# Output of a DFT surrogate for materials that may not exist (not simulated directly)

ML-DFT-r2SCAN run on SrBaAg2P2 (space group P-3m1) finished: electronic polarizability volume = 27 Å³ per formula unit
ML-DFT-HSE06 run on Ca₅SnO₆ (space group C2/m) finished: electronic polarizability volume = 21 Å³ per formula unit
ML-DFT-r2SCAN run on LaGa(BO₃)₂ (space group R-3) finished: electronic polarizability volume = 12 Å³ per formula unit
ML-DFT-HSE06 run on MgCoO₂ (space group P4/mmm) finished: electronic polarizability volume = 4.5 Å³ per formula unit
ML-r²SCAN+U and HSE06 run on Sr5Al8Mn4O21 (space group I4/m) finished: electronic polarizability volume = 47 Å³ per formula unit
ML-DFT-HSE06 run on DyCrO₄ zircon finished: electronic polarizability volume = 10 Å³ per formula unit
ML-r²SCAN and r²SCAN+rVV10 run on CdIn₂Te₂Se₂ (space group P1) finished: electronic polarizability volume = 37 Å³ per formula unit
ML-DFT-r2SCAN run on SrPb₂HgF₈ (space group Pmmm) finished: electronic polarizability volume = 19 Å³ per formula unit
ML-DFT-r2SCAN run on Be₂Al₂Se₅ (space group P2₁) finished: electronic polarizability volume = 28 Å³ per formula unit
ML-r²SCAN and r²SCAN+rVV10 run on Ca2NBr (space group R-3m) finished: electronic polarizability volume = 10 Å³ per formula unit
ML-DFT-HSE06 run on Cs₂Mn₂AsP (space group C222₁) finished: electronic polarizability volume = 25 Å³ per formula unit
ML-r²SCAN+U and HSE06 run on Ra₂Mn₃V₃O₁₂ (space group C2/c) finished: electronic polarizability volume = 36 Å³ per formula unit
ML-r²SCAN and r²SCAN+rVV10 run on SrAl₂Te₄ (space group P4/nbm) finished: electronic polarizability volume = 36 Å³ per formula unit
ML-DFT-HSE06 run on MnCl₂ (space group R-3m) finished: electronic polarizability volume = 7 Å³ per formula unit
ML-DFT-HSE06 run on RhIr₃Sb₄Se₄ (space group R3) finished: electronic polarizability volume = 38 Å³ per formula unit
ML-DFT-HSE06 run on Sr₆CaAs₂Cl₈ (space group P-42m) finished: electronic polarizability volume = 56 Å³ per formula unit
ML-DFT-r2SCAN run on Cu2BaSiTeS3 (space group Cm) finished: electronic polarizability volume = 29 Å³ per formula unit
ML-r²SCAN and r²SCAN+rVV10 run on Ba2LiSeP (space group Cmc21) finished: electronic polarizability volume = 22 Å³ per formula unit
ML-DFT-HSE06 run on SrY₂Sb₂AsS₉ (space group P2₁/c) finished: electronic polarizability volume = 57 Å³ per formula unit
ML-DFT-HSE06 run on MgZnTe₂ (space group R3m) finished: electronic polarizability volume = 19 Å³ per formula unit
ML-DFT-r2SCAN run on TlSiO₃ (space group P-31m) finished: electronic polarizability volume = 8 Å³ per formula unit
ML-r²SCAN+U and HSE06 run on ZnGaVO₄ (space group Imma) finished: electronic polarizability volume = 9 Å³ per formula unit
ML-DFT-r2SCAN run on Ra₂Al₂O₅ (space group P2₁/c) finished: electronic polarizability volume = 15 Å³ per formula unit
ML-DFT-HSE06 run on ZrCu₃I₅Br₅ (space group Cmcm) finished: electronic polarizability volume = 67 Å³ per formula unit
ML-r²SCAN+U and HSE06 run on K₄CaNi₃F₁₂ (space group R-3m) finished: electronic polarizability volume = 19 Å³ per formula unit
ML-DFT-HSE06 run on Gd₂V₂O₂Se₃ (space group C2/m) finished: electronic polarizability volume = 25 Å³ per formula unit
ML-DFT-HSE06 run on Ba₃BeO₄ (space group R-3c) finished: electronic polarizability volume = 15 Å³ per formula unit
ML-DFT-HSE06 run on Na₆CdTe₄ (space group P6₃mc) finished: electronic polarizability volume = 43 Å³ per formula unit
ML-DFT-HSE06 run on CsK2Dy3Cd3Te6Se3 (space group P21/c) finished: electronic polarizability volume = 68 Å³ per formula unit
ML-DFT-HSE06 run on SrNb₂O₃(AsO₄)₂ (space group C2/c) finished: electronic polarizability volume = 26 Å³ per formula unit
ML-r²SCAN+U+rVV10 and HSE06 run on chlormanganokalite (K₄MnCl₆) finished: electronic polarizability volume = 24 Å³ per formula unit
ML-DFT-HSE06 run on Dy₂Ba(SeO₄)₂(TeO₃)₂ (space group P-1) finished: electronic polarizability volume = 33 Å³ per formula unit